Machine-learning estimates, not calculations

Task: estimate the surrogate HSE result for Si on O's site next to interstitial Cl in α-Al2O3 [R-3c] (remark: shallow levels aren't counted).
Answer: trap depth E_c − E_t (0/-) 3.62 eV

Task: estimate the ML-estimated HSE result for the silicon-phosphorus pair (Si_{Zr}–P_{O}) in monoclinic ZrO2 [P21/c, No. 14].
Answer: binding energy E_b for (P_{O}-Si_{Zr})′ formed from P_{O}′ + Si_{Zr}× (positive if bound) 1.51 eV

Task: estimate the estimated HSE result for As on O's site next to interstitial Ni in β-Ga2O3 [C2/m] (remark: shallow levels aren't counted).
Answer: trap level E_t − E_v (+/0) 2.94 eV

Task: estimate the ML-HSE result for the nitrogen-lanthanum pair (N_{i}–La_{Si}) in Si2N2O [Cmc21, No. 36] (remark: shallow levels aren't counted).
Answer: trap level E_t − E_v (-/2-) 3.88 eV

Task: estimate the surrogate HSE result for the scandium-manganese pair (Sc_{Al}–Mn_{Al}) in AlN (remark: shallow levels aren't counted).
Answer: trap level E_t − E_v (2+/+) 0.65 eV

Q: What does surrogate r²SCAN give for Sb_{i} diffusion in TiO2 [P42/mnm, No. 136] (rutile, charge state -1)?
A: The migration barrier is 1.17 eV.

Q: What does ML-estimated HSE give for Ga on Si's site next to Pt on C's site in 4H-SiC [P63mc]?
A: The binding energy E_b for (Ga_{Si}-Pt_{C})′′ formed from Ga_{Si}′ + Pt_{C}′ (positive if bound) is -0.15 eV.

Q: What does ML-predicted HSE give for the magnesium-hafnium pair (Mg_{Zn}–Hf_{Zn}) in ZnSe (remark: shallow levels aren't counted)?
A: The trap level E_t − E_v (2+/+) is 1.98 eV.

Q: What does estimated HSE give for the zinc-tungsten pair (Zn_{Zr}–W_{Hf}) in ordered Hf0.5Zr0.5O2 [Pc, No. 7] (alloy with ordered site occupancy)?
A: The binding energy E_b for (W_{Hf}-Zn_{Zr})′′′′ formed from W_{Hf}′′ + Zn_{Zr}′′ (positive if bound) is -0.25 eV.

Q: What does surrogate HSE give for the gallium-cadmium pair (Ga_{W}–Cd_{W}) in 2H-WSe2?
A: The binding energy E_b for E_F at the VBM (positive if bound) is 0.73 eV.

Task: estimate the surrogate HSE result for Li on Si's site next to S on O's site in α-quartz SiO2 [P3221].
Answer: binding energy E_b for (Li_{Si}-S_{O})′ formed from Li_{Si}′ + S_{O}× (positive if bound) 4.26 eV

Task: estimate the ML-estimated HSE result for the oxygen-calcium pair (O_{As}–Ca_{Ga}) in CuAu-I ordered In0.5Ga0.5As [P-4m2, No. 115] (alloy with ordered site occupancy).
Answer: binding energy E_b for neutral defects (positive if bound) 2.01 eV

Q: What does ML-predicted HSE give for the vacancy-phosphorus pair (V_{Zn}–P_{Zn}) in InGaZnO4 [P2/m, No. 10] (alloy with ordered site occupancy)?
A: The binding energy E_b for (P_{Zn}-V_{Zn})• formed from P_{Zn}••• + V_{Zn}′′ (positive if bound) is 2.57 eV.

Task: estimate the ML-HSE result for the potassium-potassium pair (K_{i}–K_{i}) in GaP.
Answer: binding energy E_b for E_F at midgap (positive if bound) -0.27 eV

Q: What does ML-predicted HSE give for vanadium in an interstitial position complexed with hydrogen in an interstitial position in monoclinic HfO2 [P21/c, No. 14] (remark: shallow levels aren't counted)?
A: The trap level E_t − E_v (4+/3+) is 2.3 eV.

Task: estimate the surrogate HSE result for the vacancy-rhenium pair (V_{W}–Re_{W}) in tungstenite (WS2) [P63/mmc, No. 194].
Answer: binding energy E_b for neutral defects (positive if bound) 1.45 eV

Q: What does ML-HSE give for the sodium-copper pair (Na_{Ca}–Cu_{Ca}) in CaF2 [Fm-3m, No. 225]?
A: The binding energy E_b for (Cu_{Ca}-Na_{Ca})′′ formed from Cu_{Ca}′ + Na_{Ca}′ (positive if bound) is -0.16 eV.

Task: estimate the estimated HSE result for the oxygen-selenium pair (O_{i}–Se_{Ge}) in Ge.
Answer: binding energy E_b for (Se_{Ge}-O_{i})•• formed from Se_{Ge}•• + O_{i}× (positive if bound) 0.25 eV

Q: What does surrogate r²SCAN give for indium-vacancy-assisted migration of indium-site niobium in In2O3 [Ia-3, No. 206] (bixbyite, charge state -1)?
A: The migration barrier is 3.1 eV.

Q: What does estimated HSE give for the zirconium-arsenic pair (Zr_{Zn}–As_{Zn}) in ZnO (remark: shallow levels aren't counted)?
A: The trap level E_t − E_v (3+/2+) is 2.04 eV.

Q: What does ML-estimated HSE give for the scandium-gallium pair (Sc_{Mo}–Ga_{Mo}) in 2H-MoS2 (remark: shallow levels aren't counted)?
A: The trap level E_t − E_v (-/2-) is 0.52 eV.

Q: What does ML-predicted HSE give for Ge_{i} diffusion in GaN (charge state 0)?
A: The migration barrier is 1.17 eV.

Task: estimate the ML-predicted r²SCAN result for Cr_{i} diffusion in BeO [P63mc, No. 186] (wurtzite, charge state +3).
Answer: migration barrier 2.03 eV

Task: estimate the surrogate HSE result for Zr_{i} diffusion in Si (charge state +2).
Answer: migration barrier 1.9 eV